Machine-learning estimates, not calculations

Formula	Method	Remark	Result
I41/amd ScPO4(110) on I41/amd ZrSiO4(110)	estimated r²SCAN+rVV10	-	work of separation per unit area 1.38 J/m^2
scheelite-structured CaMoO4(112)/Y(0001) interface	estimated r²SCAN+rVV10	this method failed a lab check: a work of adhesion's change between two substrates	interface separation energy 2.96 J/m^2
Fm-3m Al(100) on Fm-3m Pt(100)	estimated r²SCAN+rVV10	-	work of separation per unit area 6.13 J/m^2
film of α-Ti3SiC2(0001) on trigonal SrMg2Sb2(0001)	estimated r²SCAN+rVV10	this method failed a lab check: work of separation	work of separation per unit area 2.08 J/m^2